Estimates for ideal, clean interfaces

Fm-3m Ag(111) on F-43m GaSb(111)B | ML-predicted r2SCAN+rVV10 (remark: this method failed a lab check: work of separation) | work of separation 1.23 J/m2
Pnma TiSi(110) on Fm-3m Pt(110) | ML-predicted r2SCAN+rVV10 | work of separation 4.68 J/m2
Pnma BaCu2Se2(001) on Pcca BiGaO3(010) | ML-predicted r2SCAN+rVV10 | work of separation 0.65 J/m2
YPt3 (111) grown on arsenic telluride (100) | ML-predicted r2SCAN+rVV10 (remark: this method failed a lab check: work of separation) | work of separation 1.68 J/m2
hexagonal lanthanum (0001) grown on strontium carbonate (100) | ML-predicted r2SCAN+rVV10 (remark: this method failed a lab check: work of separation) | work of separation 0.95 J/m2
Pmmn CuTe(001) on Fd-3m Ge(110) | ML-predicted r2SCAN+rVV10 (remark: this method failed a lab check: work of separation) | work of separation 0.43 J/m2
MgAu (100) grown on gallium(II) sulfide (0001) | ML-predicted r2SCAN+rVV10 (remark: this method failed a lab check: work of separation) | work of separation 0.73 J/m2
Pm-3m TmAu(110) on Fm-3m Na2Te(111) | ML-predicted r2SCAN+rVV10 (remark: this method failed a lab check: work of separation) | work of separation 0.65 J/m2
AgMg (110)/dimolybdenum boride (101) | ML-predicted r2SCAN+rVV10 (remark: this method has passed no lab check, and failed one on pairs that react) | work of separation 2.79 J/m2
I41md NbAs(001) on Pnna GeAsSe(001) | ML-predicted r2SCAN+rVV10 (remark: this method failed a lab check: work of separation) | work of separation 2.16 J/m2
AuSn (10-10) grown on CuAu (001) | ML-predicted r2SCAN+rVV10 | work of separation 2.25 J/m2
I4/mmm Pa(101) on P6/mmm TaB2(10-11) | ML-predicted r2SCAN+rVV10 | work of separation 3.94 J/m2